Rough figures, taken from calculations and perturbed at random

At the approximate HSE06 level, Te_P-Mg_Ga in GaP shows a binding energy (positive if they attract) (Mg_Ga(-1) + Te_P(+1) → Mg_Ga–Te_P(0)) of 0.35 eV.
At the approximate HSE06 level, Ti_Zr-Ga_Zr in monoclinic ZrO2 [P21/c] (remark: the host may rearrange around Ga_Zr–Ti_Zr(+2); the host may rearrange around Ga_Zr(+1)) shows a binding energy (positive if they attract) (Ga_Zr(+1) + Ti_Zr(+1) → Ga_Zr–Ti_Zr(+2)) of 0.25 eV.
According to approximate HSE06, Ti_Si-Mg_Si in 4H-SiC has a binding energy (positive if they attract) (Fermi level at the valence band's top) of -0.31 eV.
According to approximate HSE06, P_S-N_S in 2H-MoS2 [P63/mmc] has a binding energy (positive if they attract) (N_S(0) + P_S(-1) + h⁺ → N_S–P_S(0)) of 0.34 eV.
According to approximate HSE06, Ti_Al-Si_Al in α-Al2O3 [R-3c] has a binding energy (positive if they attract) (Si_Al(+1) + Ti_Al(0) → Si_Al–Ti_Al(+1)) of -0.09 eV.
According to approximate HSE06, C on Si's site next to interstitial C in diamond cubic Si [Fd-3m] has a binding energy (positive if they attract) (C_Si(0) + C_i(-1) → C_Si–C_i(-1)) of 1.4 eV.
According to approximate HSE06, Si on Hf's site next to Ta on Hf's site in HfO2 [Pca21] (remark: some electrons of Si_Hf–Ta_Hf(-6) may be the host's own; Si_Hf–Ta_Hf(-6) may not be converged; the host may rearrange around Si_Hf–Ta_Hf(-6); some electrons of Ta_Hf(-4) may be the host's own) has a binding energy (positive if they attract) (Si_Hf(-2) + Ta_Hf(-4) → Si_Hf–Ta_Hf(-6)) of -0.16 eV.
According to approximate HSE06, Si on Ge's site next to interstitial H in diamond-cubic Ge [Fd-3m] has a binding energy (positive if they attract) (Si_Ge(0) + H_i(+1) → Si_Ge–H_i(+1)) of -0.04 eV.
At the approximate HSE06 level, La_Hf-Al_Si in tetragonal HfSiO4 [I41/amd] (remark: Al_Si–La_Hf can rearrange into a lower defect) shows a binding energy (positive if they attract) (Al_Si(0) + La_Hf(0) → Al_Si–La_Hf(0)) of 0.78 eV.
At the approximate HSE06 level, V_O-Mg_Hf in monoclinic ordered Hf0.5Zr0.5O2 [Pc] (chemically ordered alloy) (remark: the host may rearrange around Mg_Hf(0)) shows a binding energy (positive if they attract) (between neutral defects) of 6.81 eV.
At the approximate HSE06 level, Fe_Ga-Be_Ga in β-Ga2O3 [C2/m] shows a binding energy (positive if they attract) (Be_Ga(0) + Fe_Ga(0) → Be_Ga–Fe_Ga(0)) of -0.03 eV.
According to approximate HSE06, V_Te-N_Te in ZnTe (remark: the host may rearrange around N_Te–v_Te(-1); N_Te–v_Te can rearrange into a lower defect; v_Te can rearrange into a lower defect) has a binding energy (positive if they attract) (Fermi level at the conduction band's bottom) of 0.05 eV.
According to approximate HSE06, Ta_Sn-Ga_Sn in rutile SnO2 has a binding energy (positive if they attract) (Fermi level at the conduction band's bottom) of 0.58 eV.
According to approximate HSE06, B on Ga's site next to C on Ga's site in wurtzite GaN [P63mc] has a binding energy (positive if they attract) (B_Ga(0) + C_Ga(+1) → B_Ga–C_Ga(+1)) of 0.74 eV.
At the approximate HSE06 level, Si on Sb's site next to a vacancy of Ga in zinc-blende GaSb [F-43m] (remark: Si_Sb–v_Ga can rearrange into a lower defect) shows a binding energy (positive if they attract) (Si_Sb(-1) + v_Ga(-2) → Si_Sb–v_Ga(-3)) of -0.87 eV.
According to approximate HSE06, Al on Si's site next to interstitial F in alpha-quartz SiO2 [P3221] (remark: Al_Si–F_i can rearrange into a lower defect; F_i(+1) can rearrange into a lower defect; F_i can rearrange into a lower defect) has a binding energy (positive if they attract) (Fermi level at the valence band's top) of 0.69 eV.
At the approximate HSE06 level, Li_Mg-F_O in MgO shows a binding energy (positive if they attract) (F_O(+1) + Li_Mg(-1) → F_O–Li_Mg(0)) of 0.93 eV.
At the approximate HSE06 level, V_As-Te_As in GaAs (remark: Te_As–v_As can rearrange into a lower defect; v_As can rearrange into a lower defect) shows a binding energy (positive if they attract) (Fermi level at the valence band's top) of 0.06 eV.
According to approximate HSE06, a vacancy of O next to a vacancy of O in InGaZnO4 [P2/m] (an ordered alloy) has a binding energy (positive if they attract) (between neutral defects) of 0.83 eV.
According to approximate HSE06, Si_Ga-Si_Ga in CuAu-I ordered In0.5Ga0.5As [P-4m2] (chemically ordered alloy) (remark: Si_Ga–Si_Ga(+2) can rearrange into a lower defect) has a binding energy (positive if they attract) (Fermi level at mid-gap) of -0.33 eV.
At the approximate HSE06 level, Zn_Al-Li_Al in AlN shows a binding energy (positive if they attract) (Li_Al(+1) + Zn_Al(0) → Li_Al–Zn_Al(+1)) of -0.3 eV.
According to approximate HSE06, V_O-Cu_Zn in ZnO has a binding energy (positive if they attract) (Cu_Zn(0) + v_O(+2) → Cu_Zn–v_O(+2)) of 0.72 eV.
According to approximate HSE06, As on Si's site next to C on Si's site in zinc-blende SiGe [F-43m] (an ordered alloy) (remark: As_Si–C_Si(+1) can rearrange into a lower defect; C_Si(0) can rearrange into a lower defect) has a binding energy (positive if they attract) (As_Si(+1) + C_Si(0) → As_Si–C_Si(+1)) of -0.12 eV.
According to approximate HSE06, Be on B's site next to C on N's site in h-BN [P63/mmc] has a binding energy (positive if they attract) (Be_B(0) + C_N(+1) → Be_B–C_N(+1)) of 1 eV.